Estimates from a network trained on simulations for possibly hypothetical materials (not calculations):

With ML-r2SCAN, we obtain for Cd5Nb2O10 (Cmc21) a gap slope with pressure of 12 meV/GPa.
With ML-r2SCAN, we obtain for HfNbSbBi (P-3m1, trigonal) a states at Fermi level of 0.51 per eV per atom.